ML estimates for possibly hypothetical materials (not calculations)

compound, symmetry, case, method, remark, result
1L InSe contacted by Hf(10-10), -, -, ML-r²SCAN+rVV10, -, unrelaxed work of separation W_sep 5.03 J m-2
YCrSO6, No. 163, -, ML-r²SCAN+U and HSE06, -, static dielectric constant κ 12.3
In3AlP4, P-43m, S on P's site, ML-HSE06 hybrid DFT, further charges may be stable, trap level E_t − E_v (1-/0) 2.11 eV
BaNaMgH5, No. 221, absolute temperature 300 K, ML-r2SCAN meta-GGA, -, isotopically pure lattice thermal conductivity 5.0 W/m-K
amorphous Si78Ti22 oxynitride with 18% N, -, -, ML-r2SCAN meta-GGA, a learned potential made the glass, per-atom formation energy -2.55 eV/atom
Fm-3m NaCl(110) on R-3c InF3(10-14), -, -, ML-r²SCAN+rVV10, this method failed a lab check, work of separation (WoS) 0.98 J m-2
Cr4CGeN, No. 229, -, ML-r2SCAN meta-GGA, -, ΔH_f -0.19 eV/atom
RbBa2SiO4F, No. 140, -, ML-DD-RSH-CAM with spin-orbit coupling, -, predicted VBM–CBM gap 8.18 eV
Sc2Ru4GaAl, P4/mmm, (101) surface, ML-r2SCAN meta-GGA, -, surface formation energy 2.08 J m-2
Sm2In3Ge3, Pmmm, -, ML-r²SCAN+rVV10, 4f levels left out, predicted VBM–CBM gap 0.00 eV
InS, Pnnm, C on S's site, "an ML model of the study of a defect (r²SCAN, against HSE06's band edges)", further charges may be stable, defect formation energy at mid-gap under the most favorable growth conditions 3.53 eV
NaBiTiO4, No. 14, -, ML-r2SCAN meta-GGA, -, ΔH_f -2.33 eV/atom
NaTi2O4, No. 227, -, "ML-r²SCAN, from the Fermi surface", -, ⟨ħω_p⟩ 1.51 eV
Ga3Sn5, No. 123, "pair of Sn_Ga and Ga_Sn antisite defects, charge: 0", ML-r2SCAN meta-GGA, -, site-exchange energy for two neighboring atoms 0.01 eV
KNaEuNbO5, P4/nmm, -, ML-r²SCAN and HSE06, -, static dielectric constant κ 12.6
YCuSe2, No. 12, Zr-on-Y substitution (Zr_Y), ML-r²SCAN with HSE06 band edges, further charges may be stable, trap level E_t − E_v (0/1+) 1.31 eV
AlAs/Al0.625Ga0.375As0.875Sb0.125 on InAs(001), -, -, ML-HSE06+SOC, this method failed a lab check, conduction band offset of Al0.625Ga0.375As0.875Sb0.125 with respect to AlAs 0.07 eV
1L WSSe (S side down) contacted by TaC(100), -, -, ML-r²SCAN+rVV10 with HSE06 band edges, this method failed a lab check, n-SBH 0.19 eV
solid solution of thallium in silver at a temperature of 750 K, -, -, ML-r2SCAN meta-GGA, -, free energy of grain boundary segregation -0.23 eV
LaTi, P-6m2, -, ML-r2SCAN meta-GGA, -, rigidity modulus 20.4 GPa
Sr6N3Se, No. 11, -, ML-r2SCAN meta-GGA, -, ΔH_f -1.01 eV/atom
"GaSb–InGaSb (In content 6.25%) heterointerface, strained to InAs (001)", -, -, ML-HSE06+SOC, this method failed a lab check, conduction band offset of In0.0625Ga0.9375Sb with respect to GaSb -0.06 eV
La17Ga15O48, No. 2, -, ML-HSE06 hybrid DFT, -, predicted VBM–CBM gap 5.26 eV
La4P3 (10-14), No. 166, -, ML-r2SCAN meta-GGA, -, surface formation energy 0.69 J m-2
IrLa3S6, No. 11, -, ML-r2SCAN meta-GGA, -, ΔH_f -1.92 eV/atom
In5CdP (001), No. 123, -, ML-RPBE, -, ΔE_Cl (RPBE) -0.55 eV
PoOI2, No. 55, -, ML-r2SCAN meta-GGA, -, hole effective mass 1.16 m₀
Tl3InSb2S2O4, No. 164, -, ML-r2SCAN meta-GGA, -, static dielectric constant κ 40.7
"GaAsP (P content 31.25%)–AlAs heterointerface, strained to InP (001)", -, -, ML-HSE06+SOC, this method failed a lab check, conduction band offset of AlAs with respect to GaAs0.6875P0.3125 0.22 eV
BaMg3(CO3)4, R32, Ni on Mg's site, ML-HSE06 hybrid DFT, further charges may be stable, trap level E_t − E_v (1-/0) 4.91 eV
LiNbGe2Se4S2, No. 62, Li on the S site (Li_S), ML-HSE06 hybrid DFT, further charges may be stable, trap level E_t − E_v (0/1+) 0.95 eV
NbTeSeAt2, No. 2, -, ML-r²SCAN+rVV10, -, rigidity modulus 12.8 GPa